Estimates, from a fitted model

Each compound, then its ML-estimated thermal conductivity [W/(m K)]
CuCr0.69Si1.31S4: 1.37
Zn0.92Cu0.08H2C4O4: 2.45
La3Si7Cu3: 23.8
CdSbSe3: 0.68
Y0.25Pd0.75Eu2Bi2: 2.03
Ba5Sm2Fe2S11: 0.91
Tl4Ge0.95Hf0.05S4: 0.395
Al1.96C0.04Ru: 10.7
BaAl2SnS6: 0.89
Na3TlCl4: 1.17
Sn2GeN4 [Pnma, #62]: 17.5
Sr3ZrSi2O9: 2.14
K2ZrTcCl10: 0.68
Zn4SmB3O10: 2.92
CdGeSb0.2P1.8: 4.90
ZnGeAsP: 9.7
MgHfN2: 11.4
SrH4SO6: 1.04
Tl9BiSe6: 0.368
Ce0.8Yb0.2P5: 3.07
Ca5NiGe3: 2.29
Ba2Al2S5: 1.17
Eu2Ge2Te5: 0.90
CoAs0.9Sb0.1: 10.9